Surrogate-model predictions

1. TbHg(100) (Pm-3m) on lanthanum aluminate (10-14) (R-3c): ML-predicted r²SCAN+rVV10 (remark: this method failed a lab check: work of separation) work of separation 2.02 J/m²
2. platinum(110) (Fm-3m) on Co2MnSi(211) (Fm-3m): ML-predicted r²SCAN+rVV10 work of separation 5.02 J/m²
3. tungsten(110) (Im-3m) on KNdS2(10-14) (R-3m): ML-predicted r²SCAN+rVV10 (remark: this method failed a lab check: work of separation) work of separation 1.34 J/m²
4. ScNi2(100) (Fd-3m) on SrZrN2(10-14) (R-3m): ML-predicted r²SCAN+rVV10 (remark: this method failed a lab check: work of separation) work of separation 2.52 J/m²
5. thorium monoselenide (100) (Fm-3m) on titanium(0001) (P6_3/mmc): ML-predicted r²SCAN+rVV10 work of separation 2.32 J/m²
6. nickel monoaluminide (110) (Pm-3m) on iridium trifluoride (10-14) (R-3c): ML-predicted r²SCAN+rVV10 (remark: this method failed a lab check: work of separation) work of separation 3.11 J/m²
7. SrPd5(11-21) (P6/mmm) on lead bromide (001) (Pnma): ML-predicted r²SCAN+rVV10 (remark: this method failed a lab check: work of separation) work of separation 1.08 J/m²
8. thulium(10-11) (P6_3/mmc) on Gd2BiO2(101) (I4/mmm): ML-predicted r²SCAN+rVV10 work of separation 2.48 J/m²
9. P6/mmm NdGa2(10-12) on C2/m Ga2O3(100): ML-predicted r²SCAN+rVV10 (remark: this method failed a lab check: work of separation) work of separation 1.31 J/m²
10. silver(110) (Fm-3m) on VNi3(101) (I4/mmm): ML-predicted r²SCAN+rVV10 work of separation 3.48 J/m²
11. Ru5Si3(100) (Pbam) on CuAu(110) (P4/mmm): ML-predicted r²SCAN+rVV10 work of separation 3.21 J/m²
12. cobalt(100) (Fm-3m) on platinum manganese (101) (P4/mmm): ML-predicted r²SCAN+rVV10 work of separation 4.07 J/m²